Surrogate-model predictions

With estimated HSE06, we obtain for Cl occupying one P site with C occupying one Ga site as its nearest neighbour in zinc-blende GaP (space group F-43m) a neutral binding energy of 1.93 eV.